{"compound": "AlCu gate on a-SiO₂", "method": "ML-DFT-r2SCAN", "remark": "a learned potential made the glass", "unrelaxed work of separation [J/m²]": 0.53}
{"compound": "Ru₃Ti gate on a-HfO₂", "method": "ML-DFT-r2SCAN", "remark": "a learned potential made the glass", "unrelaxed work of separation [J/m²]": 2.72}
{"compound": "Sn₃Pt gate on a-HfO₂", "method": "ML-DFT-r2SCAN", "remark": "a learned potential made the glass", "unrelaxed work of separation [J/m²]": 0.47}
{"compound": "largely disordered Al₃Ti gate on a-HfO₂", "method": "ML-DFT-r2SCAN", "remark": "a learned potential made the glass", "unrelaxed work of separation [J/m²]": 2.27}
{"compound": "ZrSi gate on a-ZrO₂", "method": "ML-DFT-r2SCAN", "remark": "a learned potential made the glass", "unrelaxed work of separation [J/m²]": 2.59}
{"compound": "largely disordered SrZr on amorphous Al2O3 with 2 O/nm² between them", "method": "ML-DFT-r2SCAN", "remark": "a learned potential made the glass", "unrelaxed work of separation [J/m²]": 3.38}
{"compound": "crystalline Mo₃NbC₄ gate on a-HfO₂", "method": "ML-DFT-r2SCAN", "remark": "a learned potential made the glass", "unrelaxed work of separation [J/m²]": 1.34}
{"compound": "Mo₃Al gate on a-HfSiO₄", "method": "ML-DFT-r2SCAN", "remark": "a learned potential made the glass", "unrelaxed work of separation [J/m²]": 1.37}